These calculated values have been blurred a little, so none is exact

approximate HSE06 predicts that a nearest-neighbor pair of a Zr atom occupying a Hf site and substitutional Sr on the Hf sublattice in monoclinic HfO2 (remark: the host may rearrange around Sr_Hf(0)) has a binding energy for all-neutral constituents of -0.66 eV.